Estimates from a network trained on simulations for materials that may not exist.

ML-r2SCAN meta-GGA run on BiKP₂S₆ (space group P2₁) finished: distance to the next valence band = 0.004 eV